# ML estimates for real and hypothetical materials

When ScAg on 4H-SiC(000-1) is calculated with ML-r2SCAN, the energy per unit interface area is 1.16 J/m².

When Cu2Sb/diamond(001) is calculated with ML-r2SCAN, the energy per unit interface area is 4.26 J/m².

We ran ML-r2SCAN on Nb/AlAs(001) and found that its energy per unit interface area is 0.53 J/m².

When YAg/SiGe(001) is calculated with ML-r2SCAN, the energy per unit interface area is -0.83 J/m².

When Ti2AlC/CdS(10-10) is calculated with ML-r2SCAN, the energy per unit interface area is -1.14 J/m².

We ran ML-r2SCAN on Au5Sn/H-terminated diamond(001) and found that its energy per unit interface area is 0.53 J/m².

We ran ML-r2SCAN on CuAl2 on GaN(000-1) and found that its energy per unit interface area is -0.55 J/m².

We ran ML-r2SCAN on FeB4 on CdSe(0001) and found that its energy per unit interface area is 1.80 J/m².

When Y5Si3/CdSe(10-10) is calculated with ML-r2SCAN, the energy per unit interface area is -1.61 J/m².

We ran ML-r2SCAN on Nb4N5/diamond(111) and found that its energy per unit interface area is 3.63 J/m².

When TaIr on Ge(110) is calculated with ML-r2SCAN, the energy per unit interface area is 1.02 J/m².

We ran ML-r2SCAN on NbRh/F-terminated diamond(001) and found that its energy per unit interface area is -1.87 J/m².

When HfC/Ga2AsSb(001) is calculated with ML-r2SCAN, the energy per unit interface area is 0.95 J/m².

When Mn2Ga5/c-BN(110) is calculated with ML-r2SCAN, the energy per unit interface area is 3.89 J/m².

We ran ML-r2SCAN on ZrVSi/BAs(001) and found that its energy per unit interface area is 0.55 J/m².

When Ni3Si/GaN(000-1) is calculated with ML-r2SCAN, the energy per unit interface area is 1.87 J/m².

We ran ML-r2SCAN on TaRu/4H-SiC(000-1) and found that its energy per unit interface area is 1.23 J/m².

When VAu2/3C-SiC(110) is calculated with ML-r2SCAN, the energy per unit interface area is 1.91 J/m².

We ran ML-r2SCAN on V3Sb/InAlAs2(001) and found that its energy per unit interface area is 0.85 J/m².

We ran ML-r2SCAN on TiIr/α-Ga2O3(11-20) and found that its energy per unit interface area is -3.22 J/m².

We ran ML-r2SCAN on V3Ge/Si(001), with interfacial Pd and found that its energy per unit interface area is 0.57 J/m².

We ran ML-r2SCAN on RuAl on AlGaN2(0001) and found that its energy per unit interface area is 2.17 J/m².

We ran ML-r2SCAN on PdGe/β-Ga2O3(100) and found that its energy per unit interface area is 1.66 J/m².

When PdSb/CdS(10-10) is calculated with ML-r2SCAN, the energy per unit interface area is 0.80 J/m².

We ran ML-r2SCAN on YSe on InGaP2(001) and found that its energy per unit interface area is -0.22 J/m².

We ran ML-r2SCAN on Pt3Pb/Ga2AsSb(001) and found that its energy per unit interface area is -0.63 J/m².

We ran ML-r2SCAN on Pt3Sn/ZnTe(110) and found that its energy per unit interface area is 0.74 J/m².

We ran ML-r2SCAN on CoGa3 on InGaAs2(001) and found that its energy per unit interface area is 0.80 J/m².

When Au3Cu/AlN(10-10) is calculated with ML-r2SCAN, the energy per unit interface area is 1.92 J/m².

We ran ML-r2SCAN on ScNi2/InGaP2(110) and found that its energy per unit interface area is -0.23 J/m².

When TiFe on α-Ga2O3(0001) is calculated with ML-r2SCAN, the energy per unit interface area is -2.11 J/m².

We ran ML-r2SCAN on Na on GaN(000-1) and found that its energy per unit interface area is 1.44 J/m².